Estimated by a model fitted to DFT

With ML-predicted HSE06, we obtain for La on the Ga sublattice with the B_Zn substitutional defect as its nearest neighbour in InGaZnO4 in P2/m (an ordered alloy) a binding energy (positive if they attract) (B_Zn(+1) + La_Ga(+1) → B_Zn–La_Ga(+2)) of 0.42 eV.